Surrogate-model predictions for known or invented materials.

Calculations on a monoclinic ZnV2O6(201)/monoclinic CaGa4O7(100) stack with ML-r2SCAN+rVV10 with HSE06 band edges yield a valence offset (film less substrate) of -0.47 eV.
Calculations on a X1-La2SiO5(100)/columbite MgNb2O6(100) stack with ML-r2SCAN+rVV10 with HSE06 band edges yield a valence offset (film less substrate) of 0.54 eV.
With ML-r2SCAN+rVV10 with HSE06 band edges, we obtain for a tetragonal SnO2(100)/monoclinic ZrO2(11-1) stack a valence offset (film less substrate) of -0.56 eV.
With ML-r2SCAN+rVV10 with HSE06 band edges, we obtain for a rhombohedral Sr2NI(10-11)/cubic PbS(111) stack a valence offset (film less substrate) of -0.49 eV.
Calculations on a cubic Th3P4(110)/TiO2(110) (P42/mnm) stack with ML-r2SCAN+rVV10 with HSE06 band edges yield a valence offset (film less substrate) of 2.70 eV.
Calculations on a cubic MnO(100)/cubic SrO(100) stack with ML-r2SCAN+rVV10 with HSE06 band edges yield a valence offset (film less substrate) of 1.35 eV.
With ML-r2SCAN+rVV10 with HSE06 band edges, we obtain for P-4m2 InGaSb2(100) [zincblende (110)] on Ia-3 Pr2O3(110) (remark: 4f levels left out) a valence offset (film less substrate) of 2.64 eV.
Calculations on a rhombohedral KErS2(10-11)/cubic BaTe(100) stack with ML-r2SCAN+rVV10 with HSE06 band edges (remark: 4f levels left out) yield a valence offset (film less substrate) of -1.09 eV.
Calculations on a trirutile MgSb2O6(001)/cubic PtP2(100) stack with ML-r2SCAN+rVV10 with HSE06 band edges yield a valence offset (film less substrate) of -2.28 eV.
Calculations on a monoclinic HfSe3(001)/cubic TiNiSn(110) stack with ML-r2SCAN+rVV10 with HSE06 band edges yield a valence offset (film less substrate) of -0.10 eV.
With ML-r2SCAN+rVV10 with HSE06 band edges, we obtain for a cubic GeTe(111)/hexagonal ZnS(0001)A [4H polytype] stack, coincidence cell 2 a valence offset (film less substrate) of 2.17 eV.
Calculations on a perovskite CaSnO3(010)/hexagonal WSe2(0001) stack with ML-r2SCAN+rVV10 with HSE06 band edges yield a valence offset (film less substrate) of -1.78 eV.